ML-r2SCAN gives amorphous Mg38Se34In28 oxide (remark: a learned potential made the glass) an ε$_s$ of 11.1. ML-r2SCAN predicts that amorphous In56Mo44 oxide (remark: a learned potential made the glass) has an ε$_s$ of 14.9. ML-r2SCAN predicts that non-crystalline Al–Zr–Y–La–O–N (21.5 at.% Al, 15.1 at.% Zr, 3.8 at.% Y, 1.7 at.% La, 32.4 at.% O and 25.5 at.% N) (remark: a learned potential made the glass) has an ε$_s$ of 17.9. ML-r2SCAN predicts that non-crystalline AlN (atomic ratio Al:N = 68:32, 2.450 g/cc) (remark: a learned potential made the glass) has an ε$_s$ of 12.2. ML-r2SCAN predicts that amorphous In15Ge10Hf75 (remark: a learned potential made the glass) has an ε$_s$ of 18.4. ML-r2SCAN gives non-crystalline Te$_{18.3}$Ti$_{15}$O$_{66.7}$ (remark: a learned potential made the glass) an ε$_s$ of 24.4. ML-r2SCAN predicts that non-crystalline Hf$_{28.5}$Al$_{5.8}$O$_{65.7}$ (remark: a learned potential made the glass) has an ε$_s$ of 17.6. ML-r2SCAN predicts that amorphous Hf51Ta49 oxynitride with 56% N (remark: a learned potential made the glass) has an ε$_s$ of 26.1. ML-r2SCAN gives non-crystalline InGeSe (atomic ratio In:Ge:Se = 22:49:29) (remark: a learned potential made the glass) an ε$_s$ of 26.2. ML-r2SCAN predicts that non-crystalline Si$_{25.7}$La$_{7.2}$K$_{3.3}$O$_{63.8}$ (remark: a learned potential made the glass) has an ε$_s$ of 7.7. ML-r2SCAN gives amorphous In40Zn35Sn25 oxide (remark: a learned potential made the glass) an ε$_s$ of 15.3. ML-r2SCAN predicts that non-crystalline Sn$_{19}$Zn$_{11.2}$Zr$_{5.6}$Ga$_{1.5}$O$_{62.7}$ (remark: a learned potential made the glass) has an ε$_s$ of 15.7. ML-r2SCAN gives amorphous Si77S15Ge8 oxide (remark: a learned potential made the glass) an ε$_s$ of 4.08. ML-r2SCAN predicts that amorphous Mn34Al34Hf32 oxide (remark: a learned potential made the glass) has an ε$_s$ of 13.4. ML-r2SCAN gives non-crystalline La$_{30.5}$Zr$_{4.7}$Al$_{3.9}$O$_{60.9}$ (remark: a learned potential made the glass) an ε$_s$ of 25.0. ML-r2SCAN predicts that non-crystalline GaSbTe (atomic ratio Ga:Sb:Te = 5:61:34) (remark: a learned potential made the glass) has an ε$_s$ of 41.8.